1. Ba2O7S2 (space group Cm, no. 8): ML-r2SCAN meta-GGA size of hydrostatic d 4.25 pC/N
2. Al2Ti3Y (space group Pmc21, no. 26): ML-r2SCAN meta-GGA states at Fermi level 0.62 per eV per atom
3. ZnSe (110) on a Ga2Se3 (010) substrate: ML-r2SCAN+rVV10 shortest distance across 2.42 Å
4. Co2HgPbF8 (space group P-3m1): ML-r2SCAN meta-GGA formation energy with spin-orbit coupling -2.05 eV/atom
5. PdOS (space group P4/nmm): ML-DD-r2SCANH with spin-orbit coupling excess of the least direct gap over the band gap by DD-r2SCANH 0.391 eV
6. NdMn6Sn6 (space group P6/mmm): ML-r2SCAN meta-GGA (remark: 4f moments left out) spin polarisation of current 32 %
7. Cl6IrRbZn (space group F222, no. 22): ML-r2SCAN+U+rVV10 shifted to the HSE06 gap efficiency of an ideal solar cell 0.5 μm thick by direct absorption 0.1 %
8. Hf2Ni3Cd (space group P4mm): ML-r2SCAN meta-GGA elastic constant (C33) 220 GPa
9. SrGeBiI (space group P3m1): ML-r2SCAN+rVV10 shifted to the HSE06 gap birefringence at long wavelengths 0.67
10. amorphous Hf0.34Zn0.34Nb0.23Al0.09O1.73: ML-r2SCAN+rVV10 (remark: a learned potential made the glass) mean bond length 2.019 Å
11. Al3O7Ru (space group C2221, no. 20): ML-r2SCAN+U magnetisation 0.001 T
12. InMgSbF6 (space group P3): ML-r2SCAN+U+rVV10 and HSE06 highest polar longitudinal frequency 561 cm-1